Estimates, from a fitted model

# ML-estimated enthalpy of formation [eV/atom]; ML-estimated volume per atom [Å³/atom]; ML-estimated thermal conductivity [W/m·K]; ML-estimated characteristic Debye temperature [kelvins]; ML-estimated melting temperature T_m [K]
Pt25B9: -0.19 13.1 34.7 241 1500
LaSbO4: -2.7 14.3 3.84 384 1971
TiH1.45F0.05: -0.52 8.4 13.9 620 1372
CsGdO2: -2.9 19.4 2.18 282 1905
Fe0.9Zn0.1Sb2O4 (P4_2/mbc, #135): -1.5 15.6 2.37 262 1075
Ge12Ru: -0.03 18.7 12.2 344 850
Sr2Ti2O7: -3.4 12.0 5.7 504 2061
MnCo2: -0.12 12.1 56 431 1659
Sr(HSO3)2: -1.7 12.9 1.59 314 712
Ca2MnSi2O7: -3.2 13.0 2.31 496 1642
Cu11Ge8: -0.01 14.3 40.5 325 860
Ca3Ge2O7 (P2_1/c, #14): -2.8 14.1 3.21 429 1749
La3Hg2: -0.46 31 7.6 138 1150
ZnSbSe3: -0.42 26 0.91 185 878
ErNb2S: -0.9 18.8 13.1 277 2007
RbMo3W3BrO14: -2.1 14.9 2.90 316 1418
BaMg2Te3: -1.4 33 1.17 203 1505
BiP: -0.02 26 7.7 184 775
NdFe2HO5: -2.2 10.9 4.05 453 1533
AlBGa: -0.05 12.9 78 460 910
TiO4: -1.9 12.7 4.07 403 706
Er3SbSe4I4: -1.4 33 0.76 153 1266
Mn3O0.0975N1.8525: -0.46 10.5 14.3 509 1633
Cs3SbO4: -1.8 24 1.01 169 1208